Surrogate-model predictions

orthorhombic Cu2GeTe3(010) with a cubic HfN(100) overlayer by ML-predicted r²SCAN+rVV10 -> work of separation 1.1 J/m²
orthorhombic ZrPtGe(101) with a cubic LaB6(111) overlayer by ML-predicted r²SCAN+rVV10 -> work of separation 2.2 J/m²
Cmcm ScSi(111) on P42/mnm TiO2(110) by ML-predicted r²SCAN+rVV10 (remark: this method failed a lab check: work of separation) -> work of separation 1.7 J/m²
CsCl-type NdCd(100) with a hexagonal Sc5Si3(10-10) overlayer by ML-predicted r²SCAN+rVV10 -> work of separation 2.4 J/m²
R3m ZrCl2(0001) on P21/c SrBiO3(011) by ML-predicted r²SCAN+rVV10 -> work of separation 0.2 J/m²
Cmcm Hf3AlN(010) on Fd-3m NdPt2(110) by ML-predicted r²SCAN+rVV10 -> work of separation 4.2 J/m²
tetragonal ZnGeP2(100) with a TiO2(112) [I41/amd] overlayer by ML-predicted r²SCAN+rVV10 -> work of separation 0.9 J/m²
rhombohedral PdCoO2(0001) with a bcc K(111) overlayer by ML-predicted r²SCAN+rVV10 -> work of separation 2.9 J/m²
rhombohedral Ni3Se2(11-20) with a bcc Mo(100) overlayer by ML-predicted r²SCAN+rVV10 -> work of separation 4.4 J/m²
orthorhombic K2PtS2(001) with a tetragonal AgTcO4(001) overlayer by ML-predicted r²SCAN+rVV10 -> work of separation 0.5 J/m²
β′-NbRu(101) with a tetragonal TaO2(100) overlayer by ML-predicted r²SCAN+rVV10 -> work of separation 2.3 J/m²
rhombohedral RbTmS2(0001) with a trigonal Zr5Te6(10-10) overlayer by ML-predicted r²SCAN+rVV10 (remark: this method failed a lab check: work of separation) -> work of separation 0.3 J/m²
monoclinic In2Ge2O7(010) with an α-Ta(100) overlayer by ML-predicted r²SCAN+rVV10 (remark: this method failed a lab check: work of separation) -> work of separation 3.1 J/m²
tetragonal Hf2Ge(112) with a cubic LaRh2(111) overlayer by ML-predicted r²SCAN+rVV10 -> work of separation 3.9 J/m²
hexagonal Pt2Si3(0001) with a cubic YB12(111) overlayer by ML-predicted r²SCAN+rVV10 -> work of separation 3 J/m²
cubic GeTe(110) with a rhombohedral RbDyO2(0001) overlayer by ML-predicted r²SCAN+rVV10 -> work of separation 0.3 J/m²